Estimates, from a fitted model

ML-estimated band gap [electronvolts]:
HgGa$_{2}$Se$_{3.8}$Te$_{0.2}$ | 1.84
VKSe$_{2}$O$_{7}$ | 2.73
K$_{4}$TiMo$_{4}$O$_{16}$ (potassium titanium molybdenum oxide) | 3.18
Rb$_{2}$ZnS$_{2}$ (rubidium zinc sulfide) | 3.96
Cd$_{3.88}$Ca$_{0.12}$As$_{2}$Br$_{3}$ | 1.93
BaAu2S3.8Se0.2 | 1.56
BiCoS$_{3}$ (bismuth cobalt sulfide) | 0.67
Fe$_{2}$Ni$_{2}$SbN$_{5}$ | 0.87
Nb$_{2}$Se$_{2}$O$_{9}$ | 3.42
Ba$_{0.6}$Sr$_{0.4}$F$_{2}$ (barium strontium fluoride) | 10.40
K$_{6}$Ru$_{2}$S$_{6}$O | 1.25
Mn$_{3}$SO$_{6}$ | 4.72
BaMo$_{0.85}$S$_{0.15}$O$_{4}$ | 4.16
Sb$_{0.74}$Bi$_{0.26}$TeBr | 0.89
Cs$_{0.9}$Li$_{0.1}$YZnSe$_{3}$ | 2.47
Rb$_{3.76}$Cs$_{0.24}$ZrO$_{4}$ (rubidium cesium zirconium oxide) (No. 14) | 3.81
K$_{4}$Hf$_{2.85}$Sn$_{0.15}$Te$_{14}$ (potassium hafnium tin telluride) | 0.93
Cu$_{2}$Mg$_{0.3}$Hg$_{0.7}$GeS$_{4}$ | 1.57
CuIn$_{0.91}$Mn$_{0.09}$Te$_{2}$ (copper indium manganese telluride) (No. 122) | 1.04
CsV$_{2}$GeSe$_{10}$ | 1.09
Li$_{3}$B$_{5}$O$_{9}$ | 7.18
BaNa$_{2}$GeO$_{4}$ | 4.87
Tl2NaBr2I | 2.84
Li$_{0.5}$Zn$_{0.2}$Ge$_{1.8}$Ga$_{0.5}$N$_{3}$ | 3.46
Rb2PtBr6 (P4/mnc) | 1.79
La$_{5}$Ni$_{6}$Cl$_{7}$O$_{4}$ | 2.02
NbAg$_{3}$S$_{4}$ (niobium silver sulfide) | 2.44
LuHO$_{2}$ (No. 166) | 5.87
CrF$_{0.24}$Cl$_{2.76}$ | 2.18
LiMgV$_{0.29}$P$_{0.71}$O$_{4}$ | 3.68
CdSnS$_{3}$ (cadmium tin sulfide) | 2.00
CaB$_{0.5}$Te$_{0.105}$S$_{0.045}$Se$_{0.35}$ (No. 225) | 1.80